Surrogate-model predictions

| compound | functional | remark | ideal work of separation (W_sep) [J m⁻²] |
|---|---|---|---|
| Fm-3m MgO(100) on Fm-3m CsH(100) | surrogate r2SCAN+rVV10 | - | 0.28 |
| tetragonal NbPd3(001) grown on bcc Cs(100) | surrogate r2SCAN+rVV10 | - | 1.31 |
| P21/m HfSe3(10-1) on R-3m CsICl2(10-11) | surrogate r2SCAN+rVV10 | - | 0.28 |
| Pbam Ru5Si3(110) on P63/mmc Sm(0001) | surrogate r2SCAN+rVV10 | - | 3.99 |
| orthorhombic Ag3PS4(100) grown on cubic CaSe(100) | surrogate r2SCAN+rVV10 | - | 0.57 |
| orthorhombic NiGe(001) grown on cubic ZrO2(110) | surrogate r2SCAN+rVV10 | this method failed a lab check: work of separation | 1.63 |
| Fm-3m PbTe(100) on R-3m BaNiF6(10-10) | surrogate r2SCAN+rVV10 | - | 0.96 |
| hexagonal TaB2(10-11) grown on tetragonal Ta3B2(111) | surrogate r2SCAN+rVV10 | - | 4.49 |
| hexagonal Be(0001) grown on hexagonal YCu5(0001) | surrogate r2SCAN+rVV10 | - | 3.38 |
| Imm2 Cu2GeTe3(010) on P4/nmm PbClF(001) | surrogate r2SCAN+rVV10 | this method failed a lab check: work of separation | 0.22 |
| marcasite-type NiSb2(110) grown on tetragonal InGaAs2(100) [zincblende (110)] | surrogate r2SCAN+rVV10 | this method failed a lab check: work of separation | 1.15 |
| orthorhombic Bi2TeO5(100) grown on rhombohedral SrCN2(01-12) | surrogate r2SCAN+rVV10 | - | 0.59 |
| P63/mmc NbSe2(0001) on Fd-3m C(111) | surrogate r2SCAN+rVV10 | this method failed a lab check: work of separation | 1.33 |
| P4132 Mo3Al2C(110) on P42/mnm Ti2N(111) | surrogate r2SCAN+rVV10 | - | 4.03 |
| half-Heusler DyNiSb(100) grown on tetragonal AgGaSe2(101) | surrogate r2SCAN+rVV10 | - | 1.67 |
| Pm-3m TiRu(110) on Pm-3m LaPb3(110) | surrogate r2SCAN+rVV10 | - | 2.35 |